Estimates from a network trained on simulations for known or invented materials (not calculations):

| compound | space group | functional | distance to the next conduction band [eV] |
|---|---|---|---|
| Nb2OF8 | P2/c | ML-r²SCAN+rVV10 | 0.02 |
| C15H17AuBrAs5 | P-1 | ML-r²SCAN+rVV10 | 0.18 |
| Li2CaNb2O7 | Pnma | ML-r²SCAN | 0.02 |
| CsInPo2 | Amm2 | ML-r²SCAN+rVV10 | 1.40 |
| Li2TeO5H | Cc | ML-r²SCAN | 2.23 |
| PbIF2 | C2/m | ML-r²SCAN+rVV10 | 2.03 |
| Al2WO10Se2 | Pnma | ML-r²SCAN | 0.00 |
| RbZnRhF6 (rubidium zinc rhodium fluoride) | Imma | ML-r²SCAN | 0.44 |
| K2TeH2I6 | P1 | ML-r²SCAN+rVV10 | 0.62 |
| Li3HoP2 (lithium holmium phosphide) | P-3m1 | ML-r²SCAN+rVV10 | 2.23 |
| Ca3HfP2Se2 | R-3m | ML-r²SCAN+rVV10 | 1.50 |
| C24H30F8As2O6 | P-1 | ML-r²SCAN+rVV10 | 0.07 |
| Pb8H8Cu2Mo4N4O13 | P-1 | ML-r²SCAN+rVV10 | 0.15 |
| Ba2Sr2As2O | I4/mmm | ML-r²SCAN+rVV10 | 0.98 |
| HgK2SiTe4 | I-42m | ML-r²SCAN+rVV10 | 2.28 |
| C10H20Ta2O6 | P21/c | ML-r²SCAN+rVV10 | 0.00 |